Crystal, Symmetry, Case, Method, Remark, Result
X1 oxyorthosilicate-structured La2SiO5(−101)–Pb(001) interface, -, -, ML-r²SCAN+rVV10, this method failed a lab check, reversible work per unit area to separate the interface into two free surfaces 0.45 J/m^2
TiIr3(100) on RbSmS2(10-14), -, -, ML-r²SCAN+rVV10 with HSE06 band edges, this method failed a lab check; 4f levels left out, n-type Schottky barrier height 0.67 eV
Nb2SnTi3O13, "P2/m, #10", -, ML-r²SCAN+U, -, hole effective mass 2.75 mₑ
RhFe3Ga3Mn(001), "I4/mcm, #140", -, ML-r2SCAN, -, specific surface energy 1.52 J/m^2
Cs2HgF3Cl, Amm2, -, ML-r²SCAN+rVV10, -, electron band mass 0.64 mₑ
CuS2 on AlGaN2(0001), -, -, ML-r²SCAN with HSE06 band edges, this method failed a lab check, n-type Schottky barrier height 1.42 eV
"TeSrON glass (26.5 at.% Te, 13.1 at.% Sr, 48.9 at.% O and 11.5 at.% N)", -, -, ML-HSE06, a learned potential made the glass, estimated bandgap energy with band tails included 3.17 eV
CsNO3, "Pa-3, #205", -, ML-r2SCAN, -, electron band mass 7.2 mₑ
In4ZnAl7Mg9, "C2/m, #12", -, ML-r2SCAN, -, bulk modulus 53 GPa
a-HfO2–crystalline HfN interface, -, -, ML-r2SCAN, a learned potential made the glass; this method failed a lab check, metal gate effective work function 3.55 eV
bismuth zirconium oxide glass (Zr/(Bi+Zr) = 0.44), -, -, ML-r²SCAN+rVV10, a learned potential made the glass, energy of formation ΔE_f -2.44 eV atom⁻¹
Sr2Te7Ga12, P-6, -, ML-r2SCAN, -, ħω_p 1.47 eV
polar orthorhombic ZrO2(110)/CaMg2Sb2(10-11) interface, -, -, ML-r²SCAN+rVV10 with HSE06 band edges, -, E_v(ZrO2) - E_v(CaMg2Sb2) -4.22 eV
SrBa2O3, "Immm, #71", iron atom occupying a strontium lattice site, ML-r²SCAN with HSE06 band edges, further charges may be stable, trap level E_t − E_v (1+/0) 2.16 eV
ordered GaSe0.5Te0.5, "R3m, #160", -, ML-DD-r²SCANH with spin-orbit coupling, -, estimated E_gap 1.30 eV
GdHfO2N, Pnma, -, ML-r2SCAN, -, shear modulus 107 GPa
SrSc7Si4Ir8, "C2/c, #15", -, ML-r2SCAN, -, bulk modulus 155 GPa
Pb4GeTi3O12, "I4mm, #107", "neutral oxygen vacancy defect, oxygen-rich environment", ML-r2SCAN, -, energy of formation 4.43 eV
cubic Ca2Ge, -, "vacancy-mediated calcium self-diffusion, ion charge: 2, path: the easiest", ML-r²SCAN on a learned potential's paths, -, activation energy for migration 0.51 eV
Rh2Os6Cu9Ga9Ra12, "P-62m, #189", -, ML-r2SCAN, -, formation energy per atom -0.15 eV atom⁻¹
Rh2CoGa, Fm-3m, -, ML-r2SCAN, -, estimated E_gap 0.00 eV
Cu2HgSnO4, I-42m, "neutral Sn vacancy, Sn-rich", ML-r²SCAN+rVV10, -, energy of formation 5.32 eV
CaSiN2, "R-3m, #166", -, ML-r2SCAN, -, static ε_r 24.7
amorphous Si72Zr28 oxynitride with 25% N, -, -, ML-r²SCAN+rVV10, a learned potential made the glass, energy of formation ΔE_f -2.59 eV atom⁻¹
amorphous Si81La7Al7B5 oxide, -, -, ML-r²SCAN+rVV10, a learned potential made the glass, energy of formation ΔE_f -3.02 eV atom⁻¹
RuB3, "Pmmn, #59", -, ML-r2SCAN, -, formation energy per atom -0.15 eV atom⁻¹
InP, "F-43m, #216", "carbon atom occupying a phosphorus lattice site, optimal growth conditions for forming the defect", ML-r²SCAN+rVV10 with HSE06 band edges, further charges may be stable, defect formation energy with E_F halfway between the VBM and CBM 2.40 eV
InGaSb (31.25% In)/InAlSb (31.25% In) heterojunction grown on InAs0.6875P0.3125(001), -, -, ML-HSE06 + SOC, this method failed a lab check, E_v(In0.3125Ga0.6875Sb) - E_v(In0.3125Al0.6875Sb) 0.30 eV
LaCN2F(100), "Cmcm, #63", from the bulk band edges, ML-HSE06, -, VBM depth below vacuum 5.69 eV
AlPt2Ho2(011), "Immm, #71", -, ML-r2SCAN, -, electron work function 3.23 eV
Li4Mg3Te4Pt, "P-1, #2", -, ML-HSEsol, -, estimated E_gap 1.90 eV
AlTa2(001), "I4/mmm, #139", -, ML-r2SCAN, -, electron work function 4.09 eV